# Output of a DFT surrogate for materials that may not exist (not simulated directly)

Crystal  Space group  Method  Result
Rb18BeHg3Te16F6  P63/m  ML-r2SCAN meta-GGA  ε∞ (r2SCAN) 4.42
Cr2(PO4)Br  P21/c  ML-HSE06 hybrid DFT  ε∞ 3.41
Sr6Bi2SbI3  Cm  ML-HSE06 hybrid DFT  ε∞ 6.19
YGaS2  P21/m  ML-r2SCAN meta-GGA  ε∞ (r2SCAN) 10.1
MgGa2O4  Imma  ML-HSE06 hybrid DFT  ε∞ 3.44
GaAl4P5  Cmc21  ML-r2SCAN meta-GGA  ε∞ (r2SCAN) 7.75
CsCr3O8  C2/m  ML-r2SCAN+U and HSE06  ε∞ 3.48
ScSi3Ni2BrO9  P21  ML-HSE06, on the structure from r2SCAN  electronic contribution to the relative permittivity at the HSE06 level 3.09
BeZnSi2P4  I-4  ML-r2SCANh  ε∞ 8.6
RbCoO2  R-3m  ML-HSE06 hybrid DFT  ε∞ 4.75
Ba2MnMoO6  Fm-3m  ML-r2SCAN meta-GGA  ε∞ 5.45
ordered Rb0.5Na0.5YH4  I41/a  ML-HSE06 hybrid DFT  ε∞ 3.58
ordered Ba0.5Sr0.5O  Pnma  ML-HSE06 hybrid DFT  ε∞ 3.58
barium triselenide  P-421m  ML-r2SCAN meta-GGA  ε∞ (r2SCAN) 7.28
Ba2ScSbSi2O10  P-1  ML-HSE06 hybrid DFT  ε∞ 3.16
C2H10F10P2Np2  C2/c  ML-r2SCAN+rVV10 and HSE06  ε∞ 2.58